Calculated results with some random noise added

approximate hybrid DFT (HSE06) run on zinc-blende GaAs (F-43m), Ga on As's site next to In on Ga's site finished: binding energy (positive means attraction) for Fermi level at the valence band maximum = -0.12 eV
approximate hybrid DFT (HSE06) run on beta-Ga2O3 (C2/m), S on O's site next to interstitial O (remark: S_O–O_i(+2) has rearranged away from the named sites) finished: binding energy (positive means attraction) for Fermi level in the middle of the gap = 1.85 eV
approximate hybrid DFT (HSE06) run on bixbyite In2O3 (Ia-3), Ga on In's site next to a vacancy of In finished: binding energy (positive means attraction) for (Ga_In-V_In)′ from Ga_In^× + V_In′ = 0.14 eV
approximate DFT (r2SCAN) run on bulk 2H-tungsten disulphide, Cl hopping between interstitial positions, charge state -1 (remark: r2SCAN's barrier changed by -0.32 eV from the smaller supercell to the larger, so it may not be converged in the cell's size) finished: barrier to migration along the (0 0 1) plane = 1.29 eV
approximate DFT (r2SCAN) run on zinc-blende ZnS, Zr hopping between interstitial positions, charge state +2 finished: barrier to long-range migration in three dimensions = 0.78 eV
approximate hybrid DFT (HSE06) run on zinc-blende SiGe (F-43m), P on Ge's site next to a vacancy of Si, an ordered alloy finished: binding energy (positive means attraction) for (P_Ge-V_Si)′′ from P_Ge^• + V_Si′′′ = 1.07 eV
approximate hybrid DFT (HSE06) run on InGaZnO4 (indium gallium zinc oxide) (No. 10), W_In–F_O center, compositionally ordered alloy finished: binding energy (positive means attraction) for Fermi level at the conduction band minimum = -0.47 eV
approximate DFT (r2SCAN) run on 4H-carborundum, diffusion of the Ga_Si-V_Si complex, charge state -2, unpaired electrons: 3 (remark: The lowest form has the vacancy as far from the guest as the definition allows, so they may repel, and be kept together only by the definition; At the lowest form or the saddle a carrier is only weakly bound, and spreads over much of the supercell; If the spin changes on the way, to 1 unpaired electrons, the barrier in r2SCAN could be as low as 3.64 eV; If the spin changes on the way, to 1 unpaired electrons, the barrier in HSE06 could be as low as 3.52 eV) finished: barrier to migration along the (0 0 1) plane = 4.42 eV
approximate hybrid DFT (HSE06) run on c-elemental silicon, Cr_i–Au_Si center finished: binding energy (positive means attraction) for (Au_Si-Cr_i)^• from Au_Si^× + Cr_i^• = 1.44 eV
approximate hybrid DFT (HSE06) run on wurtzite BeO (P63mc), B on Be's site next to a vacancy of Be finished: binding energy (positive means attraction) for (B_Be-V_Be)^• from B_Be^• + V_Be^× = 0.56 eV
approximate hybrid DFT (HSE06) run on alpha-aluminium oxide (No. 167), V_O–N_O center finished: (+2/+3) level relative to the valence band maximum = 1.55 eV
approximate hybrid DFT (HSE06) run on hexagonal boron nitride, O_N–O_N center finished: binding energy (positive means attraction) for (O_N-O_N)^× from O_N^× + O_N^× = 2.04 eV
approximate hybrid DFT (HSE06) run on wurtzite GaN (P63mc), Al on Ga's site next to interstitial N finished: (+2/+3) level relative to the valence band maximum = -0.04 eV
approximate hybrid DFT (HSE06) run on ordered Hf0.5Zr0.5O2 (No. 7), O_i–F_O center, compositionally ordered alloy (remark: the host may rearrange around F_O–O_i(-3)) finished: binding energy (positive means attraction) for (F_O-O_i)′′′ from F_O′ + O_i′′ = 1.54 eV
approximate DFT (r2SCAN) run on Rh (Fm-3m), Zn migration by the vacancy mechanism, fcc, on Rh's site, paired with a vacancy of Rh finished: barrier to long-range migration in three dimensions = 1.79 eV
approximate hybrid DFT (HSE06) run on HfO2 (hafnium dioxide) (No. 29), Si_Hf–F_O center finished: binding energy (positive means attraction) for (F_O-Si_Hf)^• from F_O^• + Si_Hf^× = 1.26 eV
approximate DFT (r2SCAN) run on zircon-type ZrSiO4, C hopping between interstitial positions, charge state +4 finished: energy barrier for migration along [0 0 1] = 2.08 eV
approximate hybrid DFT (HSE06) run on alpha-quartz SiO2 (P3221), N on O's site next to Sn on Si's site finished: binding energy (positive means attraction) for (N_O-Sn_Si)^• from N_O^• + Sn_Si^× = -0.07 eV
approximate hybrid DFT (HSE06) run on zinc-blende boron monoarsenide, diffusion of the P_As-V_As complex, charge state -1, unpaired electrons: 2 (remark: In r2SCAN the search met a form with two or more host atoms on other elements' sites, 4.1 eV under the path's top) finished: barrier to long-range migration in three dimensions = 6.14 eV
approximate hybrid DFT (HSE06) run on monoclinic ZrO2 (P21/c), vacancy of Zr next to interstitial H (remark: the host may rearrange around v_Zr–H_i(0)) finished: (-3/0) level relative to the valence band maximum = 1.77 eV
approximate DFT (r2SCAN) run on rutile stannic oxide, F hopping between interstitial positions, charge state +1 finished: energy barrier for migration along [1 1 0] = 1.89 eV
approximate hybrid DFT (HSE06) run on ordered zinc-blende In0.5Ga0.5As, W hopping between interstitial positions, charge state +2, unpaired electrons: 2 (remark: The search reached its limit of time before it had tried every likely hop, so a lower path is likelier than usual; If the spin changes on the way, to 4 unpaired electrons, the barrier in HSE06 could be as low as 0.90 eV) finished: barrier to migration along the (0 0 1) plane = 1 eV
approximate hybrid DFT (HSE06) run on bulk 2H-molybdenum(IV) sulfide, La hopping between interstitial positions, charge state +3 (remark: r2SCAN's barrier changed by -0.38 eV from the smaller supercell to the larger, so it may not be converged in the cell's size) finished: barrier to migration along the (0 0 1) plane = 2.09 eV
approximate hybrid DFT (HSE06) run on beta-trisilicon tetranitride, Ge_Si–C_Si center finished: (0/+1) level relative to the valence band maximum = 0.01 eV